Estimated by a model fitted to DFT

compound  space group  case  method  result
Si3N4  P63/m  -2 state of interstitially diffusing C, β-phase  ML-estimated HSE06  migration barrier 1.08 eV
α-Al2O3  -  mobile interstitial N with charge +1  ML-estimated r2SCAN  hopping barrier for long-range diffusion 2.71 eV
β-Ga2O3  -  Mn_Ga–V_Ga complex with charge -3  surrogate HSE06  migration energy 2.04 eV
SiC  P63mc  migration of interstitial titanium, 4H, charge +1  ML-estimated r2SCAN  migration barrier 2.93 eV
NiSi  Pnma  vacancy-mediated S diffusion, orthorhombic, on Ni's site, paired with a vacancy of Ni  ML-r2SCAN  hopping barrier for long-range diffusion 2.18 eV
wurtzite BeO  -  Pd(i) carrying total charge +1  ML-predicted r2SCAN  migration barrier 0.93 eV
rutile SnO2  -  In atom at an interstitial site in charge state +1  ML-estimated HSE06  long-range migration barrier 0.54 eV
CdTe  F-43m  vacancy-mediated Si_Cd (V_Cd partner) with charge -2, zinc-blende  ML-predicted r2SCAN  activation energy for migration 1.88 eV
α-quartz GeO2  P3121, trigonal  vanadium hopping between interstitial positions, singly positive  surrogate r²SCAN  migration barrier 0.82 eV
ZrO2  P21/c  interstitial Ba diffusion, monoclinic, charge +2  surrogate HSE06  migration energy 2.06 eV
CaF2  Fm-3m  migration of interstitial B, fluorite-type, charge +1  ML-r2SCAN  kinetic barrier to long-range diffusion 0.9 eV
HfSiO4  I41/amd  vanadium migration by the interstitial mechanism, zircon-type, charge +5  estimated r2SCAN  migration barrier 1.11 eV
hexagonal La2O3  -  Te interstitial carrying total charge +2  ML-predicted HSE06  migration barrier 1.13 eV
Y2O3  Ia-3  interstitial B atoms [+1], bixbyite  ML-estimated r2SCAN  migration barrier 1.42 eV
GaP  -  vacancy-mediated La_Ga (V_Ga partner) with charge -3, zinc-blende  ML-predicted HSE06  diffusion barrier 2.54 eV
Sc2O3  Ia-3  Be in interstitial configuration [+2], bixbyite  ML-predicted r2SCAN  migration barrier 1.75 eV